Ti15Mn12Zn2Pt3Au4 in P-4m2 by ML-DFT-r2SCAN → spin polarisation of the current 19 %
intermetallic La4AgIrRu2 in P4/mmm by ML-DFT-r2SCAN → spin polarisation of the current 8 %
intermetallic FeNi4In in F-43m by ML-DFT-r2SCAN → spin polarisation of the current 60 %
Ti5AuIr4 in P4/mmm by ML-DFT-r2SCAN → spin polarisation of the current 5 %
TlCu6O8I in Fm-3m by ML-DFT-r2SCAN → spin polarisation of the current 99 %
Eu8Ag8As7P in P31m by ML-DFT-r2SCAN → spin polarisation of the current 56 %
Hf3MnAl2Co3N5 in P4_132 by ML-DFT-r2SCAN → spin polarisation of the current 0 %
Si2Fe3 in I4/mmm by ML-DFT-r2SCAN → spin polarisation of the current 25 %
Fe2Mg3O8 (iron magnesium oxide) in C2/m by ML-DFT-r2SCAN → spin polarisation of the current 100 %
intermetallic SrNi6Ga6 in Immm by ML-DFT-r2SCAN → spin polarisation of the current 12 %
intermetallic Ti2Mn3Sc in P6_3/mmc by ML-DFT-r2SCAN → spin polarisation of the current 16 %
Ba2Zn2Ga2Cr7Co2La22 in P-3m1 by ML-r2SCAN+U → spin polarisation of the current -2 %